Rough figures, taken from calculations and perturbed at random.

Note on Ga on Si's site next to interstitial H in 4H-SiC (P63mc): (0/2-) charge transition level above the VBM with approximate HSE06 hybrid DFT is 2.34 eV.
Checked the approximate r2SCAN meta-GGA band offset shift (In0.5Al0.5P − In0.5Ga0.5P) for substitutional Bi on the P site at the In0.5Al0.5P/In0.5Ga0.5P(001) interface (1.55×10¹⁴ cm⁻²) and got about 0.00 eV.
With the approximate r2SCAN with hybrid band edges functional, the hole barrier height for amorphous Si0.7Y0.3O1.85 on InAlAs2 (remark: a learned potential made the glass; this method failed its lab check) works out to about 4.07 eV.
Note on a V_O-Si_Hf pair in monoclinic HfO2: metastable donor ionization energy (+/0) with approximate HSE06 hybrid DFT is 2.1 eV.
With exchange and correlation described by approximate r2SCAN meta-GGA, the grain boundary segregation free energy for Be solute in Al at 700 K is about -0.01 eV.
The approximate r2SCAN+rVV10 with HSE06 band edges value of the VBO (film − the substrate) for the PrOI (001) (P4/nmm)/Cu3TaSe4 (100) (P-43m) heterointerface (remark: 4f levels left out) is -1.57 eV.
